Approximate values: calculated results with some random noise added.

When a crystalline Ni/a-Al$_2$O$_3$ stack, interfacial oxygen 4.5 nm⁻² (remark: a learned potential made the glass) is treated with approximate DFT (r2SCAN), the unrelaxed work of separation is 1.7 J/m².
Checked the approximate r2SCAN+rVV10 unrelaxed work of separation for single-layer WSSe (S side down) in contact with Td-MoTe$_2$ and got about 0.45 J/m².
The entry for a crystalline W$_3$TiC$_4$/a-HfSiO$_4$ stack (remark: a learned potential made the glass) records the approximate DFT (r2SCAN) unrelaxed work of separation as 0.61 J/m².
For the unrelaxed work of separation for a crystalline ScZr/a-HfO$_2$ stack (remark: a learned potential made the glass), the approximate DFT (r2SCAN) value is 3.51 J/m².
Approximate DFT (r2SCAN) | a largely disordered Lu$_3$Pd/a-ZrO$_2$ stack, interfacial oxygen 2 nm⁻² (remark: a learned potential made the glass) | unrelaxed work of separation | 4.6 J/m²
Property: unrelaxed work of separation; system: Be3Ir on amorphous SiO2 (remark: a learned potential made the glass); approximate DFT (r2SCAN) value: 2.32 J/m².
System: a largely disordered LuV/a-ZrO$_2$ stack, interfacial oxygen 4.5 nm⁻² (remark: a learned potential made the glass); functional: approximate DFT (r2SCAN); unrelaxed work of separation: 4.10 J/m².
This section concerns crystalline Mo3Ta on amorphous Al2O3 with 4.5 O/nm² between them (remark: a learned potential made the glass), whose unrelaxed work of separation in approximate DFT (r2SCAN) is 2.31 J/m².
For monolayer PtTe2 on ZrSiS, the approximate r2SCAN+rVV10 unrelaxed work of separation is about 0.75 J/m².
With the approximate r2SCAN+rVV10 functional, the unrelaxed work of separation for single-layer ZrS$_2$ in contact with Re(10$\bar{1}$0) (remark: the sheet didn't stay whole) works out to about 3.11 J/m².
The approximate DFT (r2SCAN) unrelaxed work of separation for Hf on amorphous Al2O3 (remark: a learned potential made the glass) is about 3.08 J/m².
For the unrelaxed work of separation of a crystalline Mo$_3$YN$_4$/a-ZrO$_2$ stack (remark: a learned potential made the glass), approximate DFT (r2SCAN) yields 2.49 J/m².
